Estimates, from a fitted model

# ML-estimated static dielectric constant; ML-estimated formation enthalpy [eV/atom]; ML-estimated energy gap [eV]
PtCs2F4: 5.5 -2.32 3.00
TaSnYO6: 19 -3.01 4.20
Hg0.8731Na0.0759Ba2CuO4.02: 14 -1.89 1.54
Ga2BeO4 (No. 2): 10 -2.51 5.47
RbH5C6SCl2O4: 4.5 -0.61 3.83
IrCuCrO6: 13 -1.14 0.55
FeLiF3 (No. 221): 8 -2.75 4.66
ZnTa4O11 (No. 2): 30 -2.93 4.22
Al3La4DyO12: 24 -3.75 6.01
AlSnNbO6: 20 -2.71 3.96
Mn3Sb4Pb3O16: 20 -1.67 2.27
SrH2OF2 (No. 62): 8 -2.59 8.27
SrBa3P2O9: 13 -3.28 6.52
CdPr2O4: 23 -2.99 3.52
Ti3Ba4O10: 51 -3.38 3.43
MgCa2Ge2O7: 13 -2.73 5.49